1. TlCeP2Se6 (P21/c, no. 14): ML-r²SCAN with spin–orbit coupling valence spin splitting coefficient α 0.000 eV Å